Machine-learning estimates, not calculations

Compound  System  Method  Result
w-AlN  nearest-neighbour configuration of the B-on-Al substitution and Br occupying one N site  ML-estimated HSE06  binding energy (attraction positive) for B_Al(0) + Br_N(0) → B_Al–Br_N(0) 1.46 eV
hexagonal BN  In substituting for B paired with an extra Cl atom between lattice sites at nearest-neighbour distance  ML-estimated HSE06  energy lowering upon pairing, In_B(0) + Cl_i(-1) → In_B–Cl_i(-1) 1.36 eV